Rough figures, taken from calculations and perturbed at random

Formula	Symmetry	System	Method	Remark	Result
monoclinic HfO2	-	1NN complex of W occupying one Hf site with Mg substituting for Hf	approximate HSE06	-	-1/-2 level relative to the VBM 3.62 eV
w-AlN	-	nitrogen vacancy beside scandium in place of one aluminum atom	approximate HSE06	-	ε(+1/0) referenced to the valence band edge 3.82 eV
cubic BN	-	first-neighbour pair formed by Mg substituting for B and the B monovacancy	approximate HSE06	Mg_B–v_B can rearrange into a lower defect	transition level above valence band (-1/-2) 2.69 eV
HfZrO4	Pc	complex of a V_Hf vacancy and a H_i interstitial, an ordered alloy	approximate HSE06	the host may rearrange around v_Hf–H_i(0)	ε(0/-1) above the valence band maximum 1.49 eV
monoclinic ZrO2	-	Mg in place of one Zr atom next to Ta on the Zr site	approximate HSE06	the host may rearrange around Mg_Zr–Ta_Zr(+2); the host may rearrange around Mg_Zr–Ta_Zr(+1)	transition level above valence band (+2/+1) 0.78 eV
bulk 2H-MoS2	-	Ti_Mo substitutional defect with a single O atom replacing S as its nearest neighbour	approximate HSE06	-	energy of the -1/-2 transition above the valence band top 0.64 eV
α-Al2O3	-	complex of N at an O site and Si at an Al site	approximate HSE06	-	+1/0 ionization level above the VBM 2.16 eV
cubic Y2O3	-	F on O's site next to N on O's site	approximate HSE06	-	thermodynamic charge transition level (+1/0) from the valence band 1.93 eV
diamond cubic Si	Fd-3m	1NN complex of a single Ga atom replacing Si with Au on the Si sublattice	approximate HSE06	at or just beyond a band edge in HSE06	transition level for +2/+1 relative to the VBM 0.21 eV